ML estimates (not calculations):

When Fm-3m Au(100) on Fdd2 TiP2S6(100) is calculated with ML-r2SCAN+rVV10, the interface dipole potential is -0.11 eV. When Ba₃CuAl₃Ge₂ (barium copper aluminum germanide) [P6̄2m, #189] is calculated with ML-DFT (r2SCAN), the ε2 at 3 eV excluding the intraband (Drude) term is 14.1. We ran ML-r2SCAN+rVV10 on K₃Y₃ThZn₆Te₁₀S₄ [P1̄, #2] and found that its ρ_calc is 4.97 g cm⁻³. We ran ML-r2SCAN+rVV10 with HSE06 band edges on the Ag(100) [Fm3̄m]/Ga₂O₃(011̄2) [R3̄c] interface (remark: this method failed a lab check) and found that its hole barrier height is 3.54 eV. When Zn₄Si₂Ru₂W₅ [Fm3̄m, #225] is calculated with ML-DFT (r2SCAN), the longitudinal elastic wave velocity (vl) is 5.34 km/s. When intermetallic Zn₁₆Cu₈Ag₃Pt₂₁ [P4/mmm, #123] is calculated with ML-DFT (r2SCAN), the maximum integrated spin magnetization within an atomic sphere is 0.37 μ_B. We ran ML-r2SCAN+rVV10 with HSE06 band edges on Fm-3m LaP(100) on P42/mnm TiO2(110) and found that its conduction band discontinuity ΔEc (positive if higher in LaP) is -0.20 eV. We ran ML-DFT (r2SCAN) on AgRbV₂O₆ (silver rubidium vanadium oxide) [C2/c, #15] (at T = 300 K) and found that its frequency below which phonons contribute 50% of κL is 70.9 cm-1.